Estimates, from a fitted model

# ML-estimated electrical resistivity ρ [microhm-centimetres]; ML-estimated incompressibility [GPa]; ML-estimated thermal conductivity [W/(m K)]
LaAl$_{0.9}$Si$_{1.1}$ | 50, 82, 3.51
GdAl$_{1.33}$Si$_{0.67}$ | 81, 82, 10.3
HoSe2 | 56, 82, 13.5
CrPtO$_{2}$ [R-3m] | 6.9, 219, 119
zirconium monogermanide (ZrGe) | 74, 130, 16.2
VHoGe$_{3}$ | 143, 107, 3.12
Sn$_{3}$Te$_{4}$ | 122, 33.9, 6.7
Fe$_{0.07}$V$_{0.93}$ | 34.3, 174, 28.1